Estimated by a model fitted to DFT

ML-estimated hybrid DFT (HSE06) predicts that P replacing O paired with Ga replacing In in bixbyite indium oxide has a binding energy of the complex (Ga_In⁰ + P_O⁺⁵ -> (Ga_In-P_O)⁺⁵, > 0 is attractive) of 1.11 eV.

surrogate hybrid DFT (HSE06) gives a Be interstitial paired with Sn replacing Ga in gallium nitride a binding energy of the complex (Sn_Ga⁺¹ + Be_i⁺² -> (Sn_Ga-Be_i)⁺³, > 0 is attractive) of -1.06 eV.

ML-estimated hybrid DFT (HSE06) predicts that Al migration by the vacancy mechanism in ZrO2 in P42/nmc (tetragonal, on Zr's site, paired with a vacancy of Zr, charge -5) has a migration barrier of 2.89 eV.

ML-estimated DFT (r2SCAN) predicts that Zn-vacancy-assisted migration of Zn-site Nb in zinc oxide (charge state -1) has a migration barrier of 1.61 eV.

ML-predicted hybrid DFT (HSE06) gives Ti replacing Cd paired with Ga replacing Cd in cadmium telluride a binding energy of the complex (neutral pair from neutral constituents, > 0 is attractive) of 0.1 eV.

ML-hybrid DFT (HSE06) predicts that F replacing O paired with Ba replacing Y in cubic yttrium oxide in #206 (remark: shallow levels aren't counted) has an ε(+1/0) − Ev of 0.57 eV.

estimated hybrid DFT (HSE06) predicts that a H interstitial paired with Ga replacing Al in aluminum nitride has a binding energy of the complex (EF = Ev + Eg/2, > 0 is attractive) of 0.16 eV.

estimated hybrid DFT (HSE06) predicts that an O interstitial paired with Sc replacing Ge in zinc-blende SiGe in #216 (an ordered alloy) has a binding energy of the complex (neutral pair from neutral constituents, > 0 is attractive) of 0.53 eV.

estimated hybrid DFT (HSE06) gives La on Hf's site next to W on Hf's site in HfO2 in Pca21 (remark: shallow levels aren't counted) an ε(-2/-4) − Ev of 5.22 eV.

surrogate hybrid DFT (HSE06) gives interstitial O paired with Ag replacing Ga in IGZO in #10 (an ordered alloy) (remark: shallow levels aren't counted) an ε(+2/+1) − Ev of 0.16 eV.

ML-estimated hybrid DFT (HSE06) gives a Be interstitial paired with As replacing Ge in argutite (germanium dioxide) (remark: shallow levels aren't counted) an ε(+3/+1) − Ev of 2.3 eV.

ML-predicted hybrid DFT (HSE06) predicts that Mg replacing Mo paired with Fe replacing Mo in molybdenite (molybdenum disulfide) in #194 (remark: shallow levels aren't counted) has an ε(-2/-3) − Ev of 1.04 eV.

surrogate hybrid DFT (HSE06) gives a Cu interstitial paired with Ru replacing C in 4H-silicon carbide a binding energy of the complex (Ru_C⁺¹ + Cu_i⁺¹ -> (Ru_C-Cu_i)⁺², > 0 is attractive) of 0.4 eV.

ML-predicted hybrid DFT (HSE06) predicts that Sr on Ga's site next to Y on Ga's site in zinc-blende GaAs in F-43m (remark: shallow levels aren't counted) has an ε(0/-1) − Ev of 0.16 eV.

estimated DFT (r2SCAN) gives C-vacancy-assisted migration of C-site Nb in rock-salt tantalum carbide in #225 a migration barrier of 4.44 eV.

ML-hybrid DFT (HSE06) predicts that a Cr interstitial paired with a W vacancy defect in 2H-tungsten disulfide has a binding energy of the complex (Vac_W⁻² + Cr_i⁺¹ -> (Vac_W-Cr_i)⁻¹, > 0 is attractive) of 3.28 eV.

ML-estimated hybrid DFT (HSE06) predicts that substitutional Te paired with substitutional Si in diamond (carbon) has a binding energy of the complex (Si_C⁰ + Te_C⁺² -> (Si_C-Te_C)⁺², > 0 is attractive) of -1.25 eV.

ML-estimated hybrid DFT (HSE06) gives Sn replacing Hf paired with Ni replacing Hf in hafnon (hafnium silicate) a binding energy of the complex (EF = Ev + Eg/2, > 0 is attractive) of 0.11 eV.

ML-estimated hybrid DFT (HSE06) predicts that interstitial O paired with a Mn interstitial in magnesium oxide has a binding energy of the complex (neutral pair from neutral constituents, > 0 is attractive) of 1.49 eV.

ML-hybrid DFT (HSE06) gives a C interstitial paired with Ge replacing Si in alpha-quartz silica in #154 (remark: shallow levels aren't counted) an ε(0/-1) − Ev of 5.28 eV.

ML-estimated DFT (r2SCAN) predicts that Ga-vacancy-assisted migration of Ga-site Ge in gallium antimonide (charge state 0) has a migration barrier of 1.59 eV.

surrogate hybrid DFT (HSE06) predicts that Te replacing As paired with Na replacing Al in aluminum arsenide has a binding energy of the complex (Na_Al⁻² + Te_As⁺¹ -> (Na_Al-Te_As)⁻¹, > 0 is attractive) of 1.03 eV.

surrogate hybrid DFT (HSE06) gives a vanadium interstitial paired with Zn replacing Ga in β-gallium oxide a binding energy of the complex (Zn_Ga⁻¹ + vanadium_i⁺³ -> (Zn_Ga-vanadium_i)⁺², > 0 is attractive) of 1.75 eV.

ML-estimated DFT (r2SCAN) gives S migration by the interstitial mechanism in YF3 in Pnma (orthorhombic, charge +2) a migration barrier of 1.23 eV.

ML-hybrid DFT (HSE06) gives substitutional Pd paired with substitutional Bi in silicon a binding energy of the complex (Bi_Si⁺¹ + Pd_Si⁻¹ -> (Bi_Si-Pd_Si)⁰, > 0 is attractive) of 0.57 eV.

surrogate hybrid DFT (HSE06) predicts that a H interstitial paired with S replacing N in β-silicon nitride in #176 has a binding energy of the complex (EF = Ev + Eg/2, > 0 is attractive) of 0.62 eV.

ML-hybrid DFT (HSE06) predicts that Se on N's site next to Sn on Si's site in Si2N2O in Cmc21 has a binding energy of the complex (Se_N⁻¹ + Sn_Si⁰ -> (Se_N-Sn_Si)⁻¹, > 0 is attractive) of 2.19 eV.

surrogate hybrid DFT (HSE06) predicts that Zr replacing Ga paired with Cl replacing P in gallium phosphide (remark: shallow levels aren't counted) has an ε(+3/+2) − Ev of 0.74 eV.

ML-predicted hybrid DFT (HSE06) gives a Na interstitial paired with a F interstitial in anatase titanium dioxide a binding energy of the complex (F_i⁰ + Na_i⁺¹ -> (F_i-Na_i)⁺¹, > 0 is attractive) of 0.19 eV.

estimated DFT (r2SCAN) gives migration of the Br interstitial in bixbyite scandium oxide in #206 (charge state +1) a migration barrier of 1.6 eV.

estimated hybrid DFT (HSE06) gives a Be interstitial paired with Zn replacing Al in α-alumina in #167 a binding energy of the complex (p-type limit, EF = Ev, > 0 is attractive) of -0.14 eV.

estimated DFT (r2SCAN) gives migration of the Sr interstitial in bulk 2H-tungsten diselenide in #194 (charge state +2) a migration barrier of 1.63 eV.